Estimated by a model fitted to DFT

| Crystal | Method | Remark | Interfacial work of separation [J/m2] |
|---|---|---|---|
| Ba2Nb5O9 (001) [P4/mmm]/cobalt aluminide (110) [Pm-3m] | ML-predicted r2SCAN+rVV10 | - | 2 |
| P42/mnm Ti2N(110) on Fm-3m HfC(100) | ML-predicted r2SCAN+rVV10 | - | 2.78 |
| I4/m Ta4N5(001) on Im-3m Ta(110) | ML-predicted r2SCAN+rVV10 | - | 3.37 |
| P-3m1 TiTe2(0001) on Fm-3m HfN(100) | ML-predicted r2SCAN+rVV10 | - | 1.5 |
| PZT 50/50 (110) [I4mm] [perovskite (100)]/rubidium fluoride (100) [Fm-3m] | ML-predicted r2SCAN+rVV10 | - | 1.61 |
| palladium diantimonide (100) [Pa-3]/HfMo2 (111) [Fd-3m] | ML-predicted r2SCAN+rVV10 | - | 3.34 |
| I4/mmm Ba3In2O6(001) on P-3m1 CaMg2As2(10-11) | ML-predicted r2SCAN+rVV10 | - | 1.15 |
| Zr5Al3C (10-10) [P63/mcm]/silver indium sulfide (110) [I-42d] | ML-predicted r2SCAN+rVV10 | this method failed a lab check: work of separation | 2.29 |